Estimated by a model fitted to DFT

cubic Nb(110)/cubic MgAl2O4(110)
functional: ML-predicted r2SCAN+rVV10
remark: this method failed a lab check: work of separation
work of separation W_sep: 1.97 J/m2

hexagonal AlB2(10-12)/cubic NiMnSb(111)
functional: ML-predicted r2SCAN+rVV10
work of separation W_sep: 3.08 J/m2

Ga(010)/orthorhombic perovskite-type LaScO3(100) interface
functional: ML-predicted r2SCAN+rVV10
remark: this method failed a lab check: a work of adhesion's change between two substrates
work of separation W_sep: 1.18 J/m2

tetragonal NbRu(111)/hexagonal ZrTe(10-10)
functional: ML-predicted r2SCAN+rVV10
work of separation W_sep: 2.16 J/m2

cubic Au(111)/monoclinic TlAsS2(001)
functional: ML-predicted r2SCAN+rVV10
remark: this method failed a lab check: work of separation
work of separation W_sep: 0.67 J/m2

Cmce CoGe2(110) on Fm-3m GeTe(110)
functional: ML-predicted r2SCAN+rVV10
remark: this method failed a lab check: work of separation
work of separation W_sep: 1.45 J/m2

P6/mmm AlB2(10-11) on P2/c ZnWO4(110)
functional: ML-predicted r2SCAN+rVV10
remark: this method failed a lab check: work of separation
work of separation W_sep: 1.43 J/m2

P63/mmc PtSb(10-11) on Fm-3m Al(110)
functional: ML-predicted r2SCAN+rVV10
work of separation W_sep: 2.92 J/m2

cubic Pt(110)/cubic ScRh3(100)
functional: ML-predicted r2SCAN+rVV10
work of separation W_sep: 4.72 J/m2

CoAl(110)/SiO2(111) (α-cristobalite type) interface
functional: ML-predicted r2SCAN+rVV10
remark: this method failed a lab check: a work of adhesion's change between two substrates
work of separation W_sep: 1 J/m2

cubic YPd3(110)/cubic LiZnP(110)
functional: ML-predicted r2SCAN+rVV10
remark: this method failed a lab check: work of separation
work of separation W_sep: 2.46 J/m2

rhombohedral In6WO12(11-20)/hexagonal LiO(0001)
functional: ML-predicted r2SCAN+rVV10
work of separation W_sep: 1.39 J/m2

orthorhombic Pd2B(101)/cubic Ba2MgWO6(111)
functional: ML-predicted r2SCAN+rVV10
remark: this method failed a lab check: work of separation
work of separation W_sep: 1.27 J/m2

cubic ScPt(111)/tetragonal BaTiO3(100)
functional: ML-predicted r2SCAN+rVV10
remark: this method failed a lab check: work of separation
work of separation W_sep: 2.6 J/m2

hexagonal Hf5Ge3(0001)/orthorhombic RuGa2(001)
functional: ML-predicted r2SCAN+rVV10
remark: this method failed a lab check: work of separation
work of separation W_sep: 2.99 J/m2

TiSi2(010) (Fddd)/hexagonal Zr(10-11)
functional: ML-predicted r2SCAN+rVV10
work of separation W_sep: 3.66 J/m2